Within ML-r2SCAN, Ba2Ge3O8 [P2_1/c] is found to have an electron polaron effective mass of 0.82 m0.
Within ML-r²SCAN+D4, La6(NH2)2As5 [C2/m] is found to have a DOS at the Fermi level of 0.200 per eV per atom.
A H interstitial defect (H_i) in Ge8Te7Se [R3m] (under the most favorable growth conditions for the defect) was studied in ML-r²SCAN+rVV10 with HSE06 band edges (remark: further charges may be stable), where its defect formation energy at the valence band maximum (q = 0) equals 1.85 eV.
Within ML-r²SCAN+rVV10, KCa13Sb7 [P4/nmm] is found to have a ρ_calc of 3.33 g cm⁻³.
Within ML-HSE06, Hf3W(PO4)6 [R3] is found to have a predicted minimum direct band gap with spin-orbit coupling of 4.13 eV.
Within ML-r²SCAN shifted to the HSE06 gap, YAg(SO4)2 [P-3m1] is found to have a predicted absorption onset energy minus bandgap of 0.655 eV.
Ba3Pd4Ga4 [I-43m] was studied in ML-r2SCAN, where its root-mean-square Fermi velocity equals 3.69 ×10⁵ m/s.
a β-Mo2N (001) contact to cubic Sc2O3 (110) was studied in ML-r²SCAN+rVV10 with HSE06 band edges (remark: this method failed a lab check), where its Schottky barrier Φp equals 4.13 eV.
Within ML-r²SCAN+rVV10, NbAg7Hg7I2Br23 [C2/m] is found to have a vibrational free energy at 298 K of -81 meV/atom.
Am4BiCu3 [Pmmm] was studied in ML-r²SCAN+rVV10, where its wavelength of the dip in reflectivity equals 551 nm.
Within ML-r²SCAN+rVV10, Sn8PoPb9Se16 [P2/m] is found to have a root-mean-square Fermi velocity of 4.91 ×10⁵ m/s.
Cs4TlSbCl12 [I4_1/amd] was studied in ML-r²SCAN+rVV10, where its stiffness matrix element C33 equals 26 GPa.